# Surrogate-model predictions for possibly hypothetical materials

ML-r2SCAN with HSE06 band edges gives Cu2As on InGaAs2(001) (remark: this method failed a lab check) an electron barrier of 0.02 eV.